Surrogate-model predictions for materials that may not exist (not calculations).

Mo3Se2S20 in P1; ML-DFT (r2SCAN) (remark: without LO-TO splitting); top optical phonon 543 cm-1
monolayer SnSe2 on Bi(01-12); ML-r2SCAN+rVV10 with HSE06 band edges (remark: this method failed a lab check); electron barrier 0.12 eV
Ba8Sn3Zr5O24 in R-3m; ML-DFT (r2SCAN); energy of formation -3.18 eV/atom
Sr3HfO5 in P4/ncc, interstitial Sr, in the growth that favours it most; ML-r2SCAN with HSE06 band edges (remark: further charges may be stable); formation energy with Fermi level in mid gap 0.91 eV
NaCu₄(AsO₄)₃ in P2₁/c, #14; ML-DFT (r2SCAN); shear modulus 41.5 GPa
La2Ni3 on Si(110), with segregated Hf; ML-r2SCAN with HSE06 band edges (remark: this method failed a lab check); electron barrier 0.40 eV
FrKF4 in C2/c, F vacancy; ML-DD-RSH-CAM (remark: further charges may be stable); transition level above valence band (0/-1) 5.84 eV
post-aragonite barium carbonate, Cs_Ba center; ML-DD-RSH-CAM (remark: further charges may be stable); transition level above valence band (0/-1) 1.94 eV
TiCu/In₂AsP(001) Schottky junction; ML-DFT (r2SCAN); interface energy -0.53 J/m²
hafnium oxynitrate in C2/c, #15, (100)-oriented surface; ML-r2SCAN+U+rVV10; ionization energy 8.64 eV
CsMoBr₆ in R-3m, #166; ML-r2SCAN+U+rVV10; energy of formation -0.92 eV/atom
MnVNi₄ in P4/mmm, #123; ML-DFT (r2SCAN); bulk modulus 188 GPa